Estimated by a model fitted to DFT

With estimated r²SCAN+rVV10, we obtain for a film of InVO4(011) [Cmcm] on FeAs2(001) [Pnnm] a work of separation per unit area of 1.47 J m-2. Calculations on P-6m2 WN(0001) on I4/mmm NbGa3(101) with estimated r²SCAN+rVV10 yield a work of separation per unit area of 4.61 J m-2. With estimated r²SCAN+rVV10, we obtain for a film of Nb2B3(111) [Cmcm] on AuZn(100) [Pm-3m] a work of separation per unit area of 2.9 J m-2. With estimated r²SCAN+rVV10, we obtain for a film of V2AlC(0001) [P63/mmc] on TmIn3(110) [Pm-3m] a work of separation per unit area of 3.12 J m-2.